1. trigonal Zn8OS7 (10-10) in P-31m: ML-r2SCAN+rVV10 surface energy per unit area 0.56 J/m²